Q: What does ML-r²SCAN+rVV10 give for orthorhombic K6TlGaBr10 [#52]?
A: The hole mass (along c) is 5.2 m_e.